Calculated results with some random noise added

Migration of the vanadium interstitial in rutile stannic oxide (charge state +3, unpaired electrons: 2) was studied in approximate r2SCAN, where its [0 0 1] migration barrier equals 1.19 eV.
Vacancy-assisted diffusion of substitutional C on O sites in zircon-type hafnium orthosilicate (charge state -2) was studied in approximate r2SCAN (remark: At the highest saddle the closed shell isn't the lowest electronic state), where its [0 1 0] migration barrier equals 3.82 eV.